Surrogate-model predictions

Within surrogate r²SCAN+rVV10, the NdPt2(100) (Fd-3m)/Co3O4(100) (Fd-3m) interface (remark: this method failed a lab check: work of separation) is found to have a W_sep of 4.38 J/m2. the LuIr2(110) (Fd-3m)/Pd4Se(100) (P-42_1c) interface was studied in surrogate r²SCAN+rVV10, where its W_sep equals 3.91 J/m2.